Estimated by a model fitted to DFT

## Pt$_2$Ge (10-11) on top of NbRu (111)
surrogate r2SCAN+rVV10 results
work of separation: 4.32 J/m²

## Ti$_3$Al (0001) on top of YSe (100)
surrogate r2SCAN+rVV10 results
work of separation: 1.9 J/m²